Crystal; Space group; Case; Functional; Remark; Ionization potential [eV]
rhombohedral K2NaMnF6; R-3c; (01-15) surface plane, from the bulk band edges; ML-r²SCAN+U+rVV10; -; 6.13
Ga2AlP3; Imm2; (110) surface, from the bulk band edges; ML-DFT (r2SCAN); -; 5.67
monoclinic Dy2Be2CeO7; C2; (001) surface plane, from the bulk band edges; ML-DFT (r2SCAN); 4f levels left out; 5.40
monoclinic Mg6CoSn4HgSe16; C2/m; (20-3) surface plane, from the bulk band edges; ML-r²SCAN+rVV10; -; 5.87
Ag3VSe2Te2; Cmm2; (010) surface, from the bulk band edges; ML-hybrid DFT (HSE06); -; 5.03
triclinic ZnInF3; P-1; (001) surface plane, from the bulk band edges; ML-r²SCAN+U+rVV10; -; 4.73
MgGa2GeP4; P1; (10-1) surface, from the bulk band edges; ML-hybrid DFT (HSE06); -; 5.64
monoclinic BaIn2Ga2Ge2Se10; Pc; (010) surface plane, from the bulk band edges; ML-r²SCAN+rVV10; -; 5.95
triclinic SnN2F4; P-1; (010) surface plane, from the bulk band edges; ML-hybrid DFT (HSE06); -; 10.47
trigonal Fe2Al4O9; P-3c1; (10-10) surface plane, from the bulk band edges; ML-DFT (r2SCAN); -; 6.63
monoclinic SnSiS3; P21/c; (110) surface plane, from the bulk band edges; ML-r²SCAN+rVV10; -; 5.68
monoclinic InYTe3; P21/m; (101) surface plane, from the bulk band edges; ML-hybrid DFT (HSE06); -; 5.70
Bi2NiTcO6; P21/c; (10-2) surface, from the bulk band edges; ML-hybrid DFT (HSE06); -; 5.09
BaGeTeO6; P312; (11-22) surface, from the bulk band edges; ML-DFT (r2SCAN); -; 7.47
orthorhombic LuVO4; Cmcm; (010) surface plane, from the bulk band edges; ML-hybrid DFT (HSE06); -; 9.53
tetragonal Ba2IrH5; I4mm; (103) surface plane, from the bulk band edges; ML-r²SCAN+rVV10; -; 2.88
CaZnO2; I-42d; (110) surface, from the bulk band edges; ML-hybrid DFT (HSE06); -; 5.49
monoclinic K4P2Se6·4H2O; P21/c; (011) surface plane, from the bulk band edges; ML-hybrid DFT (HSE06); -; 4.75
triclinic BiZn2PaO6; P-1; (001) surface plane, from the bulk band edges; ML-hybrid DFT (HSE06); -; 6.12
monoclinic Ba2GaO3; C2/m; (111) surface plane, from the bulk band edges; ML-hybrid DFT (HSE06); -; 3.21
orthorhombic BaScCuTe3; Cmcm; (130) surface plane, from the bulk band edges; ML-hybrid DFT (HSE06); -; 4.11
trigonal CaCd2As2; P-3m1; (0001) surface plane, from the bulk band edges; ML-DFT (r2SCAN); -; 4.10
CdSb2; P43212; (102) surface, from the bulk band edges; ML-r²SCAN+rVV10; -; 4.89
orthorhombic CsSCP; Pnma; (210) surface plane, from the bulk band edges; ML-hybrid DFT (HSE06); -; 5.68
monoclinic Li2CuF4; P21/c; (010) surface plane, from the bulk band edges; ML-DFT (r2SCAN); -; 6.50
orthorhombic CdScRhO4; Imma; (110) surface plane, from the bulk band edges; ML-hybrid DFT (HSE06); -; 5.13
rhombohedral Sr2V(BO3)2; R-3m; (01-11) surface plane, from the bulk band edges; ML-r²SCAN+U; -; 2.72
Ga3AlO6; R-3; (01-12) surface, from the bulk band edges; ML-DFT (r2SCAN); -; 7.33
monoclinic V2O5; C2/c; (010) surface plane, from the bulk band edges; ML-DFT (r2SCAN); -; 8.08
monoclinic SrAl2SiO6; C2/c; (001) surface plane, from the bulk band edges; ML-hybrid DFT (HSE06); -; 7.34
monoclinic CrO(AsO4); P21/c; (10-1) surface plane, from the bulk band edges; ML-hybrid DFT (HSE06); -; 9.03
monoclinic Ca8Pm3BSb4O24; P21; (001) surface plane, from the bulk band edges; ML-hybrid DFT (HSE06); 4f levels left out; 6.15